Approximate values: calculated results with some random noise added.

Evaluating the metastable transition level above valence band (-1/-2) for a missing N atom complexed with Ge at the Al position in wurtzite AlN with approximate HSE06 hybrid DFT gives about 4.76 eV.
System: Sn at the Hf position complexed with In at the Hf position in m-HfO<sub>2</sub>; functional: approximate HSE06 hybrid DFT; metastable transition level above valence band (-2/-3): 4.1 eV.
In this work, the metastable transition level above valence band (+2/+1) for N on O's site next to interstitial F in bixbyite In2O3 (Ia-3) (remark: N_O–F_i(+1) can rearrange into a lower defect; the host may rearrange around N_O–F_i(+1); N_O–F_i(+2) may not be converged; N_O–F_i can rearrange into a lower defect) at the approximate HSE06 hybrid DFT level is 1.60 eV.
We report the approximate r2SCAN meta-GGA metastable transition level above valence band (-1/-2) for the H interstitial complexed with Be at the B position in zinc-blende BN as 3.91 eV.
